A fitted model's guesses for known or invented materials.

1. hexagonal ZrAl₂B₆ in P6/mmm, hexagonal: ML-r2SCAN, quasi-harmonic to first order mean linear thermal expansion coefficient at room temperature from r2SCAN 8 ppm/°C
2. hexagonal Dy₅Al₄ in P6₃/mcm, hexagonal: ML-r2SCAN, quasi-harmonic to first order mean linear thermal expansion coefficient at room temperature from r2SCAN 13 ppm/°C
3. rhombohedral La₆NbNi₆As₁₈ in R3̄m, rhombohedral: ML-r2SCAN, quasi-harmonic to first order mean linear thermal expansion coefficient at room temperature from r2SCAN 11 ppm/°C
4. Y3Ni2Os4 in I41/amd: ML-r2SCAN, quasi-harmonic to first order mean linear thermal expansion coefficient at room temperature from r2SCAN 7 ppm/°C
5. orthorhombic RbLaSiO₄ in P2₁2₁2₁, orthorhombic: ML-r2SCAN, quasi-harmonic to first order mean linear thermal expansion coefficient at room temperature from r2SCAN 12 ppm/°C
6. orthorhombic NaSbW₂N₂O₁₂ in Pmm2, orthorhombic: ML-r2SCAN, quasi-harmonic to first order mean linear thermal expansion coefficient at room temperature from r2SCAN 18 ppm/°C
7. orthorhombic Co₃Au in Cmcm, orthorhombic: ML-r2SCAN α_V/3 at room temperature 14 ppm/°C
8. orthorhombic B₂SbIrPb₁₂O₂₃ in Cmcm, orthorhombic: ML-r2SCAN, quasi-harmonic to first order mean linear thermal expansion coefficient at room temperature from r2SCAN 11 ppm/°C
9. orthorhombic V₂Ga₆Ni₃O₁₇ in Cmc2₁, orthorhombic: ML-r2SCAN+U α_V/3 at room temperature 6 ppm/°C
10. hexagonal ordered Ta₀.₄Nb₀.₆O₃F in P6̄m2, hexagonal: ML-r2SCAN, quasi-harmonic to first order mean linear thermal expansion coefficient at room temperature from r2SCAN 5 ppm/°C
11. cubic Mn₃CoRh₇Pb₇ in I4̄3m, cubic: ML-r2SCAN, quasi-harmonic to first order mean linear thermal expansion coefficient at room temperature from r2SCAN 14 ppm/°C
12. cubic Sn₂GeRh₃ in Pm3̄m, cubic: ML-r2SCAN, quasi-harmonic to first order mean linear thermal expansion coefficient at room temperature from r2SCAN 15 ppm/°C
13. cubic Sr₆Sb₄Mo₃Rh₄Au₃ in I4̄3d, cubic: ML-r2SCAN, quasi-harmonic to first order mean linear thermal expansion coefficient at room temperature from r2SCAN 13 ppm/°C
14. SrMg2Hf2O7 in Pnma: ML-r2SCAN, quasi-harmonic to first order mean linear thermal expansion coefficient at room temperature from r2SCAN 9 ppm/°C
15. orthorhombic Sr₃In₂O₆ in Pmc2₁, orthorhombic: ML-r2SCAN, quasi-harmonic to first order mean linear thermal expansion coefficient at room temperature from r2SCAN 11 ppm/°C
16. cubic ordered GaSb₀.₂₅P₀.₇₅ in P4̄3m, cubic: ML-r2SCAN+rVV10 α_V/3 at room temperature 6 ppm/°C
17. orthorhombic Y₃BiB₄O₁₂ in F222, orthorhombic: ML-r2SCAN+rVV10, quasi-harmonic to first order mean linear thermal expansion coefficient at room temperature from r2SCAN 5 ppm/°C
18. Ca7ZrN5 in R-3m: ML-r2SCAN α_V/3 at room temperature 12 ppm/°C
19. monoclinic LaPr₃Ga₄O₁₂ in Pm, monoclinic: ML-r2SCAN α_V/3 at room temperature 8 ppm/°C
20. ZnSO3 in R3c: ML-r2SCAN α_V/3 at room temperature 13 ppm/°C
21. orthorhombic Li₂La₃Tm₃Bi₂Te₂ in Immm, orthorhombic: ML-r2SCAN, quasi-harmonic to first order mean linear thermal expansion coefficient at room temperature from r2SCAN 14 ppm/°C
22. monoclinic Pd₂FeZn in C2/m, monoclinic: ML-r2SCAN, quasi-harmonic to first order mean linear thermal expansion coefficient at room temperature from r2SCAN 14 ppm/°C
23. BaGdSb in I4/mmm: ML-r2SCAN+rVV10, quasi-harmonic to first order mean linear thermal expansion coefficient at room temperature from r2SCAN 13 ppm/°C
24. ZnZrCu2 in P4mm: ML-r2SCAN, quasi-harmonic to first order mean linear thermal expansion coefficient at room temperature from r2SCAN 14 ppm/°C